Estimated by a model fitted to DFT

We ran estimated HSE06 on a nearest-neighbor pair of Te substituting for O and Mg at a Ge site in quartz-type GeO2 and found that its binding energy of the pair in charge state -2 is 0.74 eV.
When substitutional Re on the Ga sublattice beside a F atom occupying an O site in InGaZnO4 [P2/m] (an ordered alloy) is calculated with ML-estimated HSE06 (remark: shallow levels aren't counted), the charge transition level (+2/+1) below the conduction band minimum is 0.59 eV.
When one C atom in place of a host Zr atom adjacent to Ge on the Hf sublattice in HfZrO4 [Pc] (an ordered alloy) is calculated with ML-estimated HSE06, the binding energy of the 0 complex is 0.78 eV.
We ran ML-estimated HSE06 on mobile interstitial Hf, q = +1 in In0.5Ga0.5As, with In and Ga in alternate (001) planes (the real alloy is mostly random) and found that its kinetic barrier to long-range diffusion is 1.25 eV.
We ran ML-estimated HSE06 on the nearest-neighbour configuration of H at an interstitial site and S at an interstitial site in 2H-MoS2 [P63/mmc] and found that its binding energy associated with H_i(0) + S_i(0) → H_i–S_i(0) is 1.03 eV.
When Br migration by the interstitial mechanism in SnO2 [P42/mnm] (rutile, charge +1) is calculated with ML-estimated HSE06, the long-range migration barrier is 0.53 eV.
We ran ML-estimated HSE06 on a nearest-neighbor pair of Mg in place of one Sc atom and La replacing a Sc atom in cubic Sc2O3 [Ia-3] and found that its fixed-charge binding energy for La_Sc(0) + Mg_Sc(+1) → La_Sc–Mg_Sc(+1) is 0.67 eV.
We ran estimated HSE06 on As on Ti's site next to a vacancy of O in rutile TiO2 (remark: shallow levels aren't counted) and found that its ε(+3/+1) above the valence band maximum is 2.6 eV.
We ran ML-estimated HSE06 on a nearest-neighbor pair of interstitial Cu and Ti in place of one Si atom in 4H-SiC and found that its binding energy (positive if they attract) (between neutral defects) is 0.92 eV.
When the Lu_Zr-Sr_Zr pair in m-ZrO2 is calculated with ML-estimated HSE06, the binding energy (positive if they attract) (between neutral defects) is 0.79 eV.
We ran ML-predicted HSE06 on interstitially diffusing Ta, q = +3 in In2O3 (bixbyite) and found that its migration enthalpy is 1.77 eV.
When a complex of C in place of one Al atom and P replacing an O atom in rhombohedral LaAlO3 is calculated with ML-estimated HSE06 (remark: shallow levels aren't counted), the ε(+4/+2) referenced to the valence band edge is 2.14 eV.
We ran ML-HSE06 on a complex of B substituting for Zn and a Co atom at an interstitial site in wurtzite ZnO (remark: shallow levels aren't counted) and found that its thermodynamic +4/+3 level above the valence band is 0.16 eV.
We ran surrogate HSE06 on the Mg_Sn-H_i pair in tetragonal SnO and found that its binding energy at E_F = the conduction band's bottom is 0.87 eV.
When the B_N-Ti_B complex in bulk hexagonal BN is calculated with ML-predicted HSE06 (remark: shallow levels aren't counted), the transition level below conduction band (0/-1) is 2.51 eV.
We ran ML-predicted HSE06 on one Be atom in place of a host Si atom paired with one Al atom in place of a host Si atom at nearest-neighbour distance in silicon and found that its binding energy, neutral complex from neutral partners is 0.32 eV.
When Co_i(+1) in LiTaO3 (rhombohedral) is calculated with estimated HSE06, the long-range migration barrier is 1.46 eV.
We ran ML-estimated HSE06 on Ta(i)(+5) in YOF [R-3m] (rhombohedral) and found that its kinetic barrier to long-range diffusion is 2.62 eV.
When a Ca_Sr substitution paired with an O vacancy in antiferrodistortive SrTiO3 is calculated with ML-HSE06, the energy released by the reaction Ca_Sr(0) + v_O(+2) → Ca_Sr–v_O(+2) is -0.16 eV.
We ran ML-predicted HSE06 on W on Ga's site next to interstitial F in wurtzite GaN and found that its binding energy of the complex formed via W_Ga(+1) + F_i(-1) → W_Ga–F_i(0) is 0.91 eV.
When Ca substituting for Ga as a nearest neighbour of Sr at a site normally held by Ga in β-Ga2O3 is calculated with ML-HSE06 (remark: shallow levels aren't counted), the CBM-referenced depth of ε(-1/-2) is 2.69 eV.
We ran ML-r2SCAN on K migration by the interstitial mechanism in InP [F-43m] (zinc-blende, charge +1) and found that its diffusion barrier is 1.16 eV.
When C on O's site next to Mn on Ce's site in fluorite CeO2 is calculated with ML-predicted HSE06, the binding energy of the +1 complex is 3.15 eV.
We ran ML-estimated HSE06 on substitutional Be on the La site paired with N substituting for O at nearest-neighbour distance in hexagonal La2O3 (remark: shallow levels aren't counted) and found that its energy of the -3/-4 transition above the valence band top is 5.27 eV.
When C on Ca's site next to interstitial Cl in fluorite CaF2 is calculated with ML-predicted HSE06, the binding energy (positive if they attract) (C_Ca(0) + Cl_i(-1) → C_Ca–Cl_i(-1)) is 2.14 eV.
We ran surrogate r2SCAN on migration of interstitial Br in ZrSiO4 [I41/amd] (zircon-type, charge +1) and found that its diffusion barrier is 0.27 eV.
When a single C interstitial in the first coordination shell of S at a site normally held by As in zinc-blende GaAs is calculated with surrogate HSE06, the pair binding energy for a Fermi level at the conduction band's bottom is 1.02 eV.
When the 1NN complex of Na at an interstitial site with an interstitial Fe atom in C [Fd-3m] is calculated with surrogate HSE06, the binding energy (positive if they attract) (Fe_i(+1) + Na_i(+1) → Fe_i–Na_i(+2)) is -0.63 eV.
When migration of interstitial ruthenium in Al2O3 [R-3c] (corundum, charge +4) is calculated with ML-estimated r2SCAN, the migration barrier is 4.59 eV.
We ran ML-predicted HSE06 on the Cl_N-Y_Al pair in wurtzite AlN and found that its neutral complex dissociation energy is 0.4 eV.
When P on Hf's site next to Se on O's site in monoclinic HfO2 is calculated with ML-estimated HSE06, the neutral binding energy is 1.43 eV.
We ran estimated HSE06 on the V_Zn-Ni_i complex in zinc-blende ZnS and found that its energy gain upon v_Zn(0) + Ni_i(+2) → v_Zn–Ni_i(+2) is 1.27 eV.